Estimates, from a fitted model

For each compound: ML-estimated band gap [eV]; ML-estimated fusion temperature [K]; ML-estimated energy of formation [eV/atom]; ML-estimated shear modulus [GPa]
AgBiO1.94S0.06Se6 = 1.51 686 -0.32 12
Hg0.3Zn0.7Te = 1.15 1226 -0.45 20
K4Al9P9 = 1.82 1567 -0.76 30
Gd3.7Sc0.3S6 = 2.26 1860 -2.31 38
Ag2P4O11 = 4.86 854 -2.01 20
Y2W2S2O15 = 4.06 1227 -2.40 28
BaTi(PO4)2 = 3.44 1512 -2.99 44
CaBeSeO = 4.22 1646 -2.33 35
Sr(YO3)2 = 4.55 1887 -2.94 52
Ba2Ta0.8Nb0.2O3P = 1.35 1887 -2.70 45
Nd3WCl2.9Br0.1O6 = 3.58 1706 -3.09 49
Sr0.5Ca2.5Ga2Ge3O12 = 4.97 1779 -2.58 69
InSb2Se0.04S3.96Cl = 1.81 869 -0.54 16
CsCa0.98Tm0.02Br2I = 5.83 1024 -2.18 8
BaZn2N2 = 1.42 1507 -0.46 54
TaH6C2SeCl5 = 2.49 442 -0.68 5.7
Ba3SiSb2Se8 = 1.40 1190 -1.22 16
Dy4FeBO9 = 2.68 1967 -3.35 65
BeCd2As2 = 0.73 1157 -0.18 28
Cs2PtBr4.8Cl1.2 = 1.88 770 -1.29 6.5
K10Zn4Sn4Se17 = 2.21 1041 -1.03 11
SrGeN2 = 3.36 1807 -0.79 50
DyAgO2 = 3.51 2053 -2.50 34
Ge2Sb2Se3S2 = 1.19 828 -0.31 18
BaPSe2.94S0.06 = 2.87 1175 -1.21 13
LiFe0.2Cr0.8S2 = 1.05 1355 -1.13 39
SrSiAg2O4 [I222] = 2.56 1436 -2.09 28
CsGd2Ag7Te7 = 1.02 1139 -0.68 14
MgS2 = 3.41 1290 -1.17 39
Na3Sb0.95As0.05S4 = 2.86 899 -0.93 9
Ba3.6Sr0.4Bi2O = 0.55 1506 -1.60 20
Cs3Rb3Ge2Se5 = 2.36 924 -1.09 7.0